Surrogate-model predictions

ErAs(100)/Ge(100) interface by estimated r2SCAN+rVV10 (remark: this method failed a lab check: work of separation) => work per unit area to separate the interface into two free surfaces 1.37 J m-2
ScSe(100)/cubic CuI(110) interface by estimated r2SCAN+rVV10 (remark: this method failed a lab check: work of separation) => work per unit area to separate the interface into two free surfaces 0.3 J m-2
Rh(110)/NbAs<sub>2</sub>(20-1) interface by estimated r2SCAN+rVV10 => work per unit area to separate the interface into two free surfaces 3.8 J m-2
MgI<sub>2</sub>(0001)/TeO<sub>3</sub>(01-12) interface by estimated r2SCAN+rVV10 => work per unit area to separate the interface into two free surfaces 0.34 J m-2
interface between Pt<sub>3</sub>Sn(111) and GaN(10−10) by estimated r2SCAN+rVV10 (remark: this method failed its lab check) => reversible work per unit area to separate the interface into two free surfaces 1.96 J m-2
P63/mmc C(0001) on Pm-3m HoHg(111) by estimated r2SCAN+rVV10 => work per unit area to separate the interface into two free surfaces 0.96 J m-2
I4/mcm TiSb2(101) on F-43m CdTe(110) by estimated r2SCAN+rVV10 (remark: this method failed a lab check: work of separation) => work per unit area to separate the interface into two free surfaces 0.7 J m-2
Ge(100)/IrP<sub>3</sub>(100) interface by estimated r2SCAN+rVV10 => work per unit area to separate the interface into two free surfaces 1.58 J m-2
HgIn(01-12)/FeSi<sub>2</sub>(010) interface by estimated r2SCAN+rVV10 (remark: this method failed a lab check: work of separation) => work per unit area to separate the interface into two free surfaces 1.71 J m-2
FeNi<sub>3</sub>(100)/TiSi(110) interface by estimated r2SCAN+rVV10 => work per unit area to separate the interface into two free surfaces 4.44 J m-2
CoGe(001)/Cu<sub>3</sub>Au(100) interface by estimated r2SCAN+rVV10 => work per unit area to separate the interface into two free surfaces 3.47 J m-2
P63/mmc MnAs(10-10) on Ibam SiS2(100) by estimated r2SCAN+rVV10 (remark: this method failed a lab check: work of separation) => work per unit area to separate the interface into two free surfaces 0.19 J m-2
Au(110)/orthorhombic CsPbBr<sub>3</sub>(010) interface by estimated r2SCAN+rVV10 (remark: this method failed a lab check: work of separation) => work per unit area to separate the interface into two free surfaces 0.73 J m-2
NaRhO<sub>2</sub>(0001)/cubic ZnS(110) interface by estimated r2SCAN+rVV10 => work per unit area to separate the interface into two free surfaces 0.59 J m-2
PtCoO<sub>2</sub>(0001)/GaF<sub>3</sub>(10-14) interface by estimated r2SCAN+rVV10 (remark: this method failed a lab check: work of separation) => work per unit area to separate the interface into two free surfaces 2.26 J m-2
interface between Pb(001) and MoN(10−10) by estimated r2SCAN+rVV10 (remark: this method has passed no lab check, and failed one on pairs that react) => reversible work per unit area to separate the interface into two free surfaces 0.96 J m-2
CoGa<sub>3</sub>(111)/BeO(10-10) interface by estimated r2SCAN+rVV10 (remark: this method failed a lab check: work of separation) => work per unit area to separate the interface into two free surfaces 0.73 J m-2
interface between Sr(001) and VB(101) by estimated r2SCAN+rVV10 (remark: this method has passed no lab check, and failed one on pairs that react) => reversible work per unit area to separate the interface into two free surfaces 1.95 J m-2
LaCu<sub>2</sub>(10-10)/SrCN<sub>2</sub>(01-12) interface by estimated r2SCAN+rVV10 (remark: this method failed a lab check: work of separation) => work per unit area to separate the interface into two free surfaces 1 J m-2
hexagonal GaN(11-20)/KCl(110) interface by estimated r2SCAN+rVV10 => work per unit area to separate the interface into two free surfaces 0.49 J m-2
VP(10-10)/Th(111) interface by estimated r2SCAN+rVV10 => work per unit area to separate the interface into two free surfaces 2.77 J m-2
V<sub>2</sub>GaC(0001)/WSi<sub>2</sub>(110) interface by estimated r2SCAN+rVV10 => work per unit area to separate the interface into two free surfaces 5.23 J m-2
HfIr<sub>3</sub>(110)/Cd(10-11) interface by estimated r2SCAN+rVV10 => work per unit area to separate the interface into two free surfaces 3.51 J m-2
Pb(111) on HfSi2(101) (C49 structure) by estimated r2SCAN+rVV10 (remark: this method has passed no lab check, and failed one on pairs that react) => reversible work per unit area to separate the interface into two free surfaces 1.32 J m-2